Crystal & Space group & Functional & Energy of formation [eV/atom] \\
\hline
Rh2PdAlGe2 & P212121 & ML-DFT-r2SCAN & -0.64 \\